Cu2Sb on SiGe(001)
functional: ML-r2SCAN meta-GGA
interface energy E_int: 0.63 J m-2

V2AlC/β-Ga2O3(100)
functional: ML-r2SCAN meta-GGA
interface energy E_int: -1.01 J m-2

RhGe on AlN(000-1)
functional: ML-r2SCAN meta-GGA
interface energy E_int: 2.16 J m-2

TiAl on SiGe(110)
functional: ML-r2SCAN meta-GGA
interface energy E_int: 0.36 J m-2

PtSi/diamond(001)
functional: ML-r2SCAN meta-GGA
interface energy E_int: 3.87 J m-2

Pd2B/diamond(110)
functional: ML-r2SCAN meta-GGA
interface energy E_int: 4.25 J m-2

Ta2Si on α-Ga2O3(0001)
functional: ML-r2SCAN meta-GGA
interface energy E_int: -1.01 J m-2

YSe/InGaAs2(001)
functional: ML-r2SCAN meta-GGA
interface energy E_int: -0.16 J m-2

Be/β-Ga2O3(001)
functional: ML-r2SCAN meta-GGA
interface energy E_int: -2.76 J m-2

Na/In2AsP(110)
functional: ML-r2SCAN meta-GGA
interface energy E_int: -0.88 J m-2

La2Sn5/6H-SiC(0001)
functional: ML-r2SCAN meta-GGA
interface energy E_int: 1.51 J m-2

Sc3In on c-BN(001)
functional: ML-r2SCAN meta-GGA
interface energy E_int: 1.04 J m-2

Pd2Ga/Si(111), with In segregation
functional: ML-r2SCAN meta-GGA
interface energy E_int: 0.40 J m-2

Nb3Pb/ZnSe(110)
functional: ML-r2SCAN meta-GGA
interface energy E_int: 0.60 J m-2

TiB/Si(110), with Sc segregation
functional: ML-r2SCAN meta-GGA
interface energy E_int: 0.54 J m-2

Hf2Cu/4H-SiC(0001)
functional: ML-r2SCAN meta-GGA
interface energy E_int: 1.00 J m-2

Pd5B2/CdTe(110)
functional: ML-r2SCAN meta-GGA
interface energy E_int: 0.62 J m-2

La3Sn7/Si(110)
functional: ML-r2SCAN meta-GGA
interface energy E_int: 0.58 J m-2

V2AlC/diamond(110)
functional: ML-r2SCAN meta-GGA
interface energy E_int: 2.45 J m-2

RhGa/InAlP2(110)
functional: ML-r2SCAN meta-GGA
interface energy E_int: 0.81 J m-2

TiC/Ge(110)
functional: ML-r2SCAN meta-GGA
interface energy E_int: 0.69 J m-2

Rh/ZnO(000-1)
functional: ML-r2SCAN meta-GGA
interface energy E_int: 2.00 J m-2

MoIr3/AlP(001)
functional: ML-r2SCAN meta-GGA
interface energy E_int: 1.12 J m-2

TiSe/Ge(111)
functional: ML-r2SCAN meta-GGA
interface energy E_int: 0.79 J m-2